Neural-network predictions for real and hypothetical materials (not first-principles results)

Calculations on V(110) on CaMoO4(001) (scheelite structure) with ML-r2SCAN+rVV10 with HSE06 band edges yield an n-SBH of 0.6 eV.

Calculations on Nb(110) on a zinc blende-type BN(110) substrate with ML-r2SCAN+rVV10 with HSE06 band edges yield an n-SBH of 3.2 eV.

With ML-r2SCAN+rVV10 with HSE06 band edges, we obtain for Ir(111) on a BaO-terminated BaSnO₃(001) substrate an n-SBH of 0.3 eV.

With ML-r2SCAN+rVV10 with HSE06 band edges, we obtain for Re(0001) on InTaO4(−111) (wolframite structure) an n-SBH of 1.9 eV.

Calculations on Rh(111) on a LaInO₃(100) substrate with ML-r2SCAN+rVV10 with HSE06 band edges yield an n-SBH of 1.8 eV.

With ML-r2SCAN+rVV10 with HSE06 band edges, we obtain for TiN(001) on an Y₂Si₂O₇(111) substrate an n-SBH of 1.6 eV.

With ML-r2SCAN+rVV10 with HSE06 band edges, we obtain for Ta(110) on La2O3(0001) (A-type sesquioxide structure) an n-SBH of 1.1 eV.

With ML-r2SCAN+rVV10 with HSE06 band edges, we obtain for Sn(100) on a Bi₂O₃(1̄01) substrate an n-SBH of 1.3 eV.

With ML-r2SCAN+rVV10 with HSE06 band edges, we obtain for Pd(111) on a baddeleyite-type HfO₂(111) substrate an n-SBH of 2.5 eV.

Calculations on Re(0001) on a Sr-terminated SrZrO₃(101) substrate with ML-r2SCAN+rVV10 with HSE06 band edges yield an n-SBH of 1.7 eV.

Calculations on Zr(0001) on a ZrSiO₄(100) substrate with ML-r2SCAN+rVV10 with HSE06 band edges yield an n-SBH of 1.6 eV.

With ML-r2SCAN+rVV10 with HSE06 band edges, we obtain for Nb(110) on an Al-terminated LiAlO₂(101) substrate an n-SBH of 2.6 eV.

With ML-r2SCAN+rVV10 with HSE06 band edges, we obtain for Ni(001) on a PbWO₄(101) substrate an n-SBH of 1.9 eV.

Calculations on Pt(111) on a LiCl(110) substrate with ML-r2SCAN+rVV10 with HSE06 band edges yield an n-SBH of 4.7 eV.

With ML-r2SCAN+rVV10 with HSE06 band edges, we obtain for CuAu(101) on a NaCl(001) substrate an n-SBH of 3.2 eV.

With ML-r2SCAN+rVV10 with HSE06 band edges, we obtain for RuAl(110) on a ZnO(101̄0) substrate an n-SBH of 0.0 eV.